Machine-learning estimates for known or invented materials:

ML-r²SCAN with HSE06's shift run on glassy P0.32Te0.13S0.55 (remark: a learned potential made the glass; this method failed a lab check) finished: predicted Tauc gap = 1.8 eV
ML-r²SCAN with HSE06's shift run on glassy lanthanum boron aluminum oxynitride (B/(La+B+Al) = 0.18, Al/(La+B+Al) = 0.08, N/(N+O) = 0.05) (remark: a learned potential made the glass; this method failed a lab check) finished: predicted Tauc gap = 4.4 eV
ML-r²SCAN with HSE06's shift run on glassy Zr0.3Al0.27Ti0.22Si0.21O1.865 (remark: a learned potential made the glass; this method failed a lab check) finished: predicted Tauc gap = 4.5 eV
ML-r²SCAN with HSE06's shift run on amorphous Ge33Si25Te36S6 (remark: a learned potential made the glass; this method failed a lab check) finished: predicted Tauc gap = 0.7 eV